The following values are all machine-learning estimates of the named functional's results, rather than calculations or measurements. Some random noise has been added.

ML-estimated r²SCAN predicts the minimum segregation energy (interface minus semiconductor interior, at the most favourable site) for an interstitial Zr atom at the interface of Ni3Ge on Si(110) (remark: an idealized interface) to be -3.0 eV.
Note that the ML-estimated HSE06 pairing energy (neutral pair from neutral constituents, energy released on pairing) for a pair made of vanadium at a substitutional site and Be at a substitutional site in silicon-I is about 1.8 eV.
If ML-estimated r²SCAN is used for the Ti(0001)-on-Ti-terminated Ti5Si3(10-11) interface carrying Mn at an areal density of 12.3 nm^-2 (remark: not checked against measurements), the resulting relaxed work of separation (cost per unit area of detaching the film, with the impurity on the more favourable face) is 5.0 J m⁻².
The neutral binding energy (referenced to the two isolated neutral defects, positive if pairing is favoured) that ML-estimated HSE06 assigns to substitutional As on the Se site and one Ni atom adsorbed on the sheet in adjacent positions in the WSe2 monolayer lattice is 2.11 eV.
The E_bind (neutral pair from neutral constituents, positive = bound) for Sr on Hf's site next to interstitial Ta in HfZrO4 (Pc, an ordered alloy), according to ML-estimated HSE06, is 6.13 eV.
For ε-TaN-structured TaN(11-20) coated with CoAl(110), with 6.4 atoms/nm² of Mn at the boundary (remark: not checked against measurements), ML-estimated r²SCAN gives the interfacial work of separation (both surfaces relaxed, impurity retained by the one that binds it more strongly) as 2.3 J m⁻².
Within ML-estimated r²SCAN, the interfacial segregation energy for Mo at an interstitial site at an interface site in the Zr2Si (relaxed from COD 2310931)/Si(111) stack (remark: an idealized interface) comes to about -2.2 eV.
Based on ML-estimated HSE06, the binding energy (positive if they attract) (between neutral defects) for Se on O's site next to interstitial O in anatase TiO2 (I41/amd) is estimated at 1.3 eV.
Turning to a vacancy whose nearest neighbours include two Sb and two Mg in diamond-cubic Ge (Fd-3m) (remark: all defects neutral), the ML-estimated HSE06 overall binding energy amounts to about 5.6 eV.
For Pt3Sn(111) in contact with MgF2(101) across an interface containing 1/2 ML of S (remark: not checked against measurements), the relaxed work of separation (cost per unit area of detaching the film, with the impurity on the more favourable face) expected from ML-estimated r²SCAN is 0.1 J m⁻².
For the NbAl3/Si(001) interface with Hf at an interstitial site (remark: an idealized interface), ML-estimated r²SCAN gives the interfacial segregation energy (energy at the preferred interface site, taking the semiconductor interior as zero) as about -2.07 eV.
The table lists the ML-estimated HSE06 neutral-pair binding energy for a single Nb atom replacing Te directly beside a vacancy on the Mo sublattice in MoTe2 monolayer as 3.4 eV.
For Bi on C's site next to Li on Si's site in 4H-SiC (P63mc), ML-estimated HSE06 gives the binding energy E<sub>b</sub> for neutral defects (positive = bound) as about 6.01 eV.
Checked the ML-estimated r²SCAN interfacial segregation energy (energy at the preferred interface site, taking the semiconductor interior as zero) for one C atom in place of a host Si atom sitting between the Rh2Si film and the Si(111) surface (remark: an idealized interface) and got -0.6 eV.
ML-estimated r²SCAN puts the bulk-to-interface transfer energy (dopant energy at the best interface site minus that in the semiconductor) for Ga substituting for Si at the interface that Si(111) forms with K (remark: an idealized interface) at -0.9 eV.
For a system consisting of an interface between Pt2Sn3 (relaxed from COD 1522860) and Si(110) containing the Fe_i defect (remark: an idealized interface), the ML-estimated r²SCAN segregation energy is -1.7 eV.
